Estimated by a model fitted to DFT

Task: estimate the surrogate r2SCAN+rVV10 result for a TiSi₂(010) (Cmcm)/Zr(10-11) stack.
Answer: work of separation 4.3 J m-2

Task: estimate the surrogate r2SCAN+rVV10 result for a XeF₄(10-2)/ZnSe(110) stack.
Answer: work of separation 0.7 J m-2

Q: What does surrogate r2SCAN+rVV10 give for a Nb₆C₅(11-1)/ZrTe(10-11) stack?
A: The work of separation is 3 J m-2.

Task: estimate the surrogate r2SCAN+rVV10 result for P-3m1 TiSe2(0001) on Fdd2 Sr3P4(100) (remark: this method failed a lab check: work of separation).
Answer: work of separation 0.8 J m-2

Q: What does surrogate r2SCAN+rVV10 give for a MnPt(110)/In(101) stack?
A: The work of separation is 2.3 J m-2.

Task: estimate the surrogate r2SCAN+rVV10 result for C2/m NbAs2(001) on P2/c InNbO4(010) (remark: this method failed a lab check: work of separation).
Answer: work of separation 2 J m-2

Q: What does surrogate r2SCAN+rVV10 give for a CuMnAs(100)/Mg(0001) stack?
A: The work of separation is 1.7 J m-2.

Task: estimate the surrogate r2SCAN+rVV10 result for the interface between Sb(0001) and AlN(10−10) (wurtzite type) (remark: this method failed its lab check).
Answer: work of separation 0.7 J m-2

Task: estimate the surrogate r2SCAN+rVV10 result for a BaAg₅(11-21)/K₂Pt(110) stack (remark: this method failed a lab check: work of separation).
Answer: work of separation 1 J m-2

Q: What does surrogate r2SCAN+rVV10 give for a hexagonal MoS₂(0001)/Na₄OI₂(001) stack?
A: The work of separation is 0.2 J m-2.

Q: What does surrogate r2SCAN+rVV10 give for a VN(100)/hexagonal Co(10-11) stack?
A: The work of separation is 2.9 J m-2.

Task: estimate the surrogate r2SCAN+rVV10 result for a V₂C(010)/Au(111) stack.
Answer: work of separation 3.2 J m-2

Q: What does surrogate r2SCAN+rVV10 give for P42/mmc PtS(101) on I4/mmm Sr4P2O(001)?
A: The work of separation is 1.2 J m-2.

Task: estimate the surrogate r2SCAN+rVV10 result for an AlB₂(0001)/YNiBi(110) stack (remark: this method failed a lab check: work of separation).
Answer: work of separation 2.2 J m-2

Task: estimate the surrogate r2SCAN+rVV10 result for P63/mmc Tc(0001) on Pm-3m TbMg(110).
Answer: work of separation 3.2 J m-2

Q: What does surrogate r2SCAN+rVV10 give for a MgPdF₆(01-12)/AlGaN₂(100) [wurtzite (11-20)] stack?
A: The work of separation is 2.5 J m-2.

Task: estimate the surrogate r2SCAN+rVV10 result for I4/mcm Co2B(110) on P-62m CaAgAs(10-10) (remark: this method failed a lab check: work of separation).
Answer: work of separation 2.9 J m-2

Q: What does surrogate r2SCAN+rVV10 give for a RuO₂(110)/MgAg(110) stack?
A: The work of separation is 2.8 J m-2.

Q: What does surrogate r2SCAN+rVV10 give for a MoSe₂(0001)/CaMg₂As₂(0001) stack?
A: The work of separation is 0.4 J m-2.

Q: What does surrogate r2SCAN+rVV10 give for a Ni₃Si(100)/β-W(100) stack?
A: The work of separation is 6.1 J m-2.

Task: estimate the surrogate r2SCAN+rVV10 result for a WC(11-20)/BaPd(111) stack.
Answer: work of separation 2.6 J m-2

Task: estimate the surrogate r2SCAN+rVV10 result for a FePt(101)/Sb₂Se₃(100) stack (remark: this method failed a lab check: work of separation).
Answer: work of separation 1.7 J m-2

Task: estimate the surrogate r2SCAN+rVV10 result for the interface between Ir(001) and N-terminated TaN(11−21) (ε-TaN structure) (remark: this method has passed no lab check, and failed one on pairs that react).
Answer: work of separation 4.1 J m-2

Q: What does surrogate r2SCAN+rVV10 give for a Cr₃Si(100)/Mo₅Ge₃(100) stack?
A: The work of separation is 3.5 J m-2.

Q: What does surrogate r2SCAN+rVV10 give for a RhTe(10-11)/RuB₂(110) stack?
A: The work of separation is 2.8 J m-2.

Q: What does surrogate r2SCAN+rVV10 give for a WC(11-20)/Cu(111) stack?
A: The work of separation is 3.5 J m-2.

Task: estimate the surrogate r2SCAN+rVV10 result for a Cu₃Sn(100)/RbF(100) stack (remark: this method failed a lab check: work of separation).
Answer: work of separation 0.3 J m-2

Task: estimate the surrogate r2SCAN+rVV10 result for a PdCu₃(110)/Pt(100) stack.
Answer: work of separation 4 J m-2

Task: estimate the surrogate r2SCAN+rVV10 result for a SrNbO₃(010)/HfIr₃(100) stack.
Answer: work of separation 4 J m-2

Task: estimate the surrogate r2SCAN+rVV10 result for a Ba₂Nb₅O₉(001)/TiAlN₂(001) [rock salt (100)] stack.
Answer: work of separation 3.1 J m-2

Q: What does surrogate r2SCAN+rVV10 give for an YPt₃(100)/VB(010) stack?
A: The work of separation is 6.2 J m-2.

Task: estimate the surrogate r2SCAN+rVV10 result for a BaAl₂O₄(0001)/Cr₂O₃(0001) stack.
Answer: work of separation 3.8 J m-2